Task: estimate the ML-r²SCAN+rVV10 result for the (1 0 0) NaF surface (Fm-3m, cubic).
Answer: ionization energy 7.2 eV

Task: estimate the ML-r²SCAN+rVV10 result for Mg2La2Se2S3 (P-3m1, trigonal).
Answer: bulk modulus 46 GPa